# Surrogate-model predictions for real and hypothetical materials (not simulated directly)

Calculations on NiV2F12 (R-3) with ML-r2SCAN+U+rVV10 yield a lowest energy among non-FM spin configurations, referenced to FM of -1 meV per magnetic atom.
Calculations on V3B2 (P4/mbm) with ML-DFT-r2SCAN yield a lowest energy among non-FM spin configurations, referenced to FM of -3 meV per magnetic atom.